Fe4 Ge11 Y27 [P6_3/m] by ML-r2SCAN+rVV10 -> shear modulus G 41.8 GPa
amorphous Si44Al33Ca23 oxynitride with 13% N by ML-r²SCAN (remark: a learned potential made the glass) -> static relative permittivity 8.0
Na3SbTe3 [P213] by ML-r2SCAN, averaged at 300 K, over all directions -> ⟨mh*⟩ 2.97 mₑ
Al0.8Y0.12Ga0.08O1.5 glass by ML-r2SCAN with HSE06's shift (remark: a learned potential made the glass; this method failed a lab check) -> predicted optical band gap (Tauc) 5.39 eV